Estimates for ideal, clean interfaces

P63/mmc Cd(0001) on Cmcm Ta3N5(001)
functional: ML-estimated r2SCAN+rVV10
remark: this method failed a lab check: work of separation
interfacial work of separation: 0.95 J/m²

P2_1/m ZrTe3(001)/Cmcm CaAg(001)
functional: ML-estimated r2SCAN+rVV10
interfacial work of separation: 1.32 J/m²

Pm-3m PbTiO3(100)/P2_1/m ZrSe3(001)
functional: ML-estimated r2SCAN+rVV10
interfacial work of separation: 0.5 J/m²

Cmcm NiB(110)/Fm-3m Rb2PtCl6(110)
functional: ML-estimated r2SCAN+rVV10
remark: this method failed a lab check: work of separation
interfacial work of separation: 0.61 J/m²

P2_1/c Ag2SiS3(10-1)/P-6m2 GaSe(0001)
functional: ML-estimated r2SCAN+rVV10
interfacial work of separation: 0.26 J/m²

P4/mmm SrNb4O6(001)/P6_3/mmc Ru(0001)
functional: ML-estimated r2SCAN+rVV10
interfacial work of separation: 1.79 J/m²

Pm-3m LiTl(110)/P4/mmm TiAlN2(001) [rock salt (100)]
functional: ML-estimated r2SCAN+rVV10
interfacial work of separation: 1.33 J/m²

Fm-3m Pd(111) on P63/mmc Hf3Al3C5(0001)
functional: ML-estimated r2SCAN+rVV10
interfacial work of separation: 4.57 J/m²